Surrogate-model predictions

SiGe, ordered as zinc blende (the real alloy is random), F-on-Si substitution and P substituting for Ge side by side
functional: ML-estimated HSE06
binding energy for E_F pinned at the valence band's top: 0.18 eV

θ-Al2O3 (C2/m), first-neighbour pair formed by Mn at an interstitial site and one Cr atom in an interstitial position
functional: ML-estimated HSE06
binding energy of the complex formed via Cr_i(+2) + Mn_i(+3) → Cr_i–Mn_i(+5): -1.99 eV